CuPd (110)–CoO-terminated PtCoO$_{2}$ (01−11) interface | ML-r2SCAN+rVV10 (remark: this method failed a lab check) | separation work 2.39 J/m2
ZrIr3 on In2AsP(001) | ML-r2SCAN with HSE06 band edges (remark: this method failed a lab check) | n-type SBH -0.01 eV
Tl (0001)–YF$_{3}$ (001) interface | ML-r2SCAN+rVV10 (remark: this method failed a lab check) | separation work 0.41 J/m2
Mg2SeS (P3m1), Br on S's site | ML-HSE06 hybrid DFT (remark: further charges may be stable) | ε(0/1+) − E$_{v}$ 3.75 eV
non-crystalline Ga$_{6}$Ge$_{16}$La$_{13}$Te$_{65}$ | an ML model of a learned potential | density ρ 5.46 g/cm^3
Ir (001)–YAlO$_{3}$ (100) interface | ML-r2SCAN+rVV10 with HSE06 band edges | n-type SBH 3.81 eV
TiAu2 (P4/ncc), (101) surface | ML-r2SCAN meta-GGA | WF 4.49 eV
BiGeS$_{4}$ (P2/c) | ML-r2SCAN+rVV10 (remark: without LO-TO splitting) | highest phonon wavenumber at q = 0 (without LO–TO splitting) 445 1/cm
Eu$_{7}$H$_{12}$Cl$_{2}$ (P-6) | ML-r2SCAN meta-GGA | compression modulus 45.7 GPa
SbHCl$_{6}$ (P-1), (001) surface plane, from the bulk band edges | ML-HSE06 hybrid DFT | valence band maximum below the vacuum level 8.43 eV
Cr$_{3}$ScS$_{6}$ (P2$_{1}$/m) | ML-r2SCAN meta-GGA | compression modulus 80 GPa
non-crystalline S$_{18}$Sb$_{15}$Se$_{55}$Si$_{12}$ | ML-HSE06 hybrid DFT (remark: a learned potential made the glass) | predicted E$_{g}$ excluding tail states 2.16 eV
CeBiMn$_{2}$Si$_{2}$O$_{10}$ (C2) | ML-r2SCAN meta-GGA | predicted E$_{gap}$ 0.40 eV
Ra$_{4}$Nb$_{2}$O$_{9}$ (P321) | ML-HSE06 hybrid DFT | optical permittivity ε$_{opt}$ 3.72
non-crystalline Sn$_{0.66}$La$_{0.24}$K$_{0.05}$Mg$_{0.05}$O$_{1.755}$ | ML-r2SCAN+rVV10 (remark: a learned potential made the glass) | formation energy per atom (E$_{form}$) -2.27 eV atom⁻¹
SrHfO$_{3}$–KNbO$_{3}$ heterointerface, pseudomorphic on SrSnO$_{3}$(001) | an ML model of a dielectric-dependent hybrid + spin-orbit coupling (remark: this method failed a lab check) | band offset CBM(second layer) − CBM(first layer) -3.02 eV